Throughout this document, values are a machine-learned model's estimates of what the named functional would produce, not calculations or measurements. Some random noise has been added.

The ML-r2SCAN value of the relaxed work of separation for Ag(001) in contact with HfO2(210) (polar orthorhombic hafnia structure) across an interface containing 3.5e14 O atoms per square centimetre (remark: not checked against measurements) is 1.32 J m⁻².
The ML-HSE06 result for the binding energy (positive if they attract) (between neutral defects) of a nearest-neighbor Cd_In–Li_i pair in InP is 1.88 eV.
Property: binding energy (positive if they attract) (between neutral defects); system: a complex of the O vacancy and interstitial Co in theta-Al₂O₃; ML-HSE06 value: about 3.8 eV.
For the Au_Mg-C_O associate in B1 MgO, we find the ML-HSE06 binding energy (positive if they attract) (between neutral defects) to be 1.66 eV.
Result for Be on a host lattice site at the buried interface of Ni3Sb (relaxed from COD 1537947)-covered Si(001) (remark: an idealized interface), ML-r2SCAN level, segregation energy (dopant energy at the best interface site minus that inside the semiconductor): about -1.84 eV.
The ML-HSE06 number for the interstitial detachment energy (cost of moving the added interstitial far from the cluster, all species neutral) of the Sc interstitial trapped by a vacancy decorated with four Be on adjacent substitutional sites in silicon is 2.9 eV.
In this work, the work of separation after relaxation for the Al(111)/LiF(001) (rock salt type) interface after the addition of 1.3e15 C atoms per square centimetre (remark: not checked against measurements) at the ML-r2SCAN level is about 0.0 J m⁻².
With exchange and correlation described by ML-r2SCAN, the interface segregation energy (lowest-energy interface site minus semiconductor bulk site) for a single Cr interstitial at the buried interface of Ni2Si-covered Ge(111) (remark: an idealized interface) is -2.6 eV.
ML-r2SCAN | the interface between CuPd(110) and GeO2(110) (rutile structure) containing B at 5.6 atoms per nm² (remark: not checked against measurements) | relaxed work of adhesion | 1.4 J m⁻²
Q: What is the ML-r²SCAN+rVV10 work of separation (relaxed, with the impurity staying on whichever surface gives the lower energy) for Nb-terminated NbB2(0001) (aluminium diboride type) covered first with an amount of C equivalent to 1.20 ML and then with Li(110) (remark: this method has passed no lab check, and failed one on pairs that react)? A: 3.2 J m⁻².
Turning to a selenium-for-nitrogen substitution complexed with interstitial lithium (Se$_{N}$–Li$_{i}$) in wurtzite GaN (#186), the ML-HSE06 pair binding energy (energy cost of separating the pair) for neutral pair from neutral constituents amounts to about 0.45 eV.
The binding energy (neutral pair from neutral constituents, isolated defects minus complex) that ML-HSE06 assigns to a pair made of hydrogen replacing sulfur and a vacant tungsten site in tungstenite (WS2) (P63/mmc, No. 194) is 1.7 eV.
What does ML-HSE06 give for the binding energy (positive if they attract) (between neutral defects) of Hf_i-S_Sb in zinc-blende GaSb (#216)? 0.6 eV.
Estimated binding energy (positive if they attract) (between neutral defects) for the Co-La pair (Coᵢ–La_{Ge}) in zinc-blende SiGe (F4̄3m, cubic, ordered alloy phase) (ML-HSE06): 2.2 eV.
Going by ML-r2SCAN, the work of separation (relaxed, with the impurity staying on whichever surface gives the lower energy) for Nb(110) deposited over 1.2e15 atoms/cm² of O on ZrO2(100) (polar orthorhombic hafnia structure) (remark: not checked against measurements) should be about 1.0 J m⁻².
Method: ML-r2SCAN; property: interfacial segregation energy; structure: a substitutional Be atom at the plane of contact between Si0.6Ca0.4O1.16N0.29 and SiGe(001) (remark: an idealized interface; a learned potential made the glass); value: -0.9 eV.
